Machine-learning estimates, not calculations

When Fm-3m LaS(100) on P21/c As2S3(010) is calculated with estimated r²SCAN+rVV10 (remark: this method failed a lab check: work of separation), the work of separation W_sep is 1.2 J/m2. We ran estimated r²SCAN+rVV10 on a film of TiAl3(101) on Pt2Ge(11-21) and found that its work of separation W_sep is 4 J/m2. When a film of Cu6Sn5(100) on Hf3Si2(110) is calculated with estimated r²SCAN+rVV10, the work of separation W_sep is 3.4 J/m2. We ran estimated r²SCAN+rVV10 on a film of YOF(0001) on SiO2(101) [I-42d] and found that its work of separation W_sep is 1.8 J/m2. We ran estimated r²SCAN+rVV10 on a film of PdCoO2(01-15) on PdAs2(111) and found that its work of separation W_sep is 2.5 J/m2. We ran estimated r²SCAN+rVV10 on Fddd TiGe2(111) on I41/amd YSi2(103) and found that its work of separation W_sep is 1.6 J/m2. When a film of Cr3C2(101) on AgAlO2(10-10) is calculated with estimated r²SCAN+rVV10 (remark: this method failed a lab check: work of separation), the work of separation W_sep is 2.1 J/m2. We ran estimated r²SCAN+rVV10 on a film of YPt3(111) on Ba2ZrO4(001) (remark: this method failed a lab check: work of separation) and found that its work of separation W_sep is 1.1 J/m2.